Estimates from a network trained on simulations for materials that may not exist:

At the ML-DD-RSH-CAM level, As on the Al site in Tl7AlAs8 (C2/m, no. 12) (remark: further charges may be stable) shows a transition level above valence band (+1/0) of 0.2 eV. According to ML-DD-RSH-CAM, a F-site vacancy in GeF2 (Fm-3m, no. 225) (remark: further charges may be stable) has a transition level above valence band (+1/0) of 4.2 eV. According to ML-DD-RSH-CAM, a F atom occupying a S lattice site in Al4(P2S6)3 (C2, no. 5) (remark: further charges may be stable) has a transition level above valence band (+1/0) of 1.6 eV. According to ML-r2SCAN with HSE06 band edges, an In atom occupying a Cd lattice site in Cu2CdGeTe2S2 (C2, no. 5) (remark: further charges may be stable) has a transition level above valence band (+1/0) of 1.0 eV. At the ML-DD-RSH-CAM level, a Se atom occupying an As lattice site in As2S3 (P-1, no. 2) (remark: further charges may be stable) shows a transition level above valence band (+1/0) of 1.3 eV. According to ML-DD-RSH-CAM, a W atom occupying a Nb lattice site in Li3NbO4 (I-43m, no. 217) (remark: further charges may be stable) has a transition level above valence band (+1/0) of 5.3 eV. According to ML-hybrid DFT (HSE06), a N-site vacancy in Li4Ca2MgTi2N6 (C2/m, no. 12) (remark: further charges may be stable) has a transition level above valence band (+1/0) of 2.6 eV. According to ML-r2SCAN+rVV10 with HSE06 band edges, a Sr atom occupying an Ag lattice site in AgCuMgSiTe4 (I-4, no. 82) (remark: further charges may be stable) has a transition level above valence band (+1/0) of 1.3 eV. At the ML-r2SCAN with HSE06 band edges level, a Se atom occupying a P lattice site in AlSiP3 (Pnma, no. 62) (remark: further charges may be stable) shows a transition level above valence band (+1/0) of 0.8 eV. At the ML-DD-RSH-CAM level, interstitial K in KDyO2 (R-3m) (remark: further charges may be stable; 4f levels left out) shows a transition level above valence band (+1/0) of 7.0 eV. According to ML-hybrid DFT (HSE06), a Se self-interstitial in AgSeS5 (P-1, no. 2) (remark: further charges may be stable) has a transition level above valence band (+1/0) of 0.3 eV. According to ML-r2SCAN+rVV10 with HSE06 band edges, an O atom occupying a S lattice site in Li2SiS3 (Cmc21, no. 36) (remark: further charges may be stable) has a transition level above valence band (+1/0) of 0.4 eV. At the ML-hybrid DFT (HSE06) level, Ni on Sr's site in Sr2MgAs2 (Cmc21) (remark: further charges may be stable) shows a transition level above valence band (+1/0) of 0.0 eV. According to ML-hybrid DFT (HSE06), a Si self-interstitial in Y2Si2O7 (P21/c, no. 14) (remark: further charges may be stable) has a transition level above valence band (+1/0) of 4.4 eV. According to ML-r2SCAN with HSE06 band edges, As on S's site in Al2S3 (I41/amd) (remark: further charges may be stable) has a transition level above valence band (+1/0) of 0.8 eV. At the ML-r2SCAN with HSE06 band edges level, a H atom occupying an O lattice site in NaCuTiO3 (Pnma, no. 62) (remark: further charges may be stable) shows a transition level above valence band (+1/0) of 1.5 eV.